{"compound": "AgIn3P2S2", "space_group": "P-4m2, No. 115", "method": "ML-r²SCAN+rVV10, quasi-harmonic to first order", "average linear CTE at 300 K (r2SCAN) [10⁻⁶/K]": 3.2}
{"compound": "junction between β-(Al0.625Ga0.375)2O3 and β-Ga2O3 on a (−201) β-Al1.5Ga0.5O3 substrate", "method": "an ML model of a dielectric-dependent hybrid + SOC", "remark": "this method failed a lab check", "Ec(second layer) - Ec(first layer) [eV]": -1.16}